Predictions of a model fitted to DFT for real and hypothetical materials (not calculations)

ML-r²SCAN predicts that Sr2MgN in No. 166 has a perceptual lightness L* of 69.4. ML-r²SCAN predicts that RbAg3Al2 in Cmcm has a perceptual lightness L* of 80.2. ML-r2SCAN+rVV10 predicts that Ca3In16Sn9Bi2 in No. 63 has a perceptual lightness L* of 90.2. ML-r²SCAN predicts that In3Au in No. 13 has a perceptual lightness L* of 92.3. ML-r²SCAN gives Ba2Pd9Sb3 in No. 15 a perceptual lightness L* of 76.0. ML-r²SCAN gives Sc2GaPd11F7 in P-1 a perceptual lightness L* of 72.4. ML-r²SCAN gives HfIn8Pd8RhAu in No. 47 a perceptual lightness L* of 79.0. ML-r²SCAN predicts that Mg12Al2ZnAu3 in No. 9 has a perceptual lightness L* of 91.0. ML-r²SCAN gives Zr5TaSi4 in No. 83 a perceptual lightness L* of 74.8. ML-r²SCAN gives Y3CrAl2 in No. 189 a perceptual lightness L* of 75.8. ML-r²SCAN predicts that YMg5 in No. 216 has a perceptual lightness L* of 86.5. ML-r²SCAN gives Na3IrIn2 in No. 227 a perceptual lightness L* of 77.3.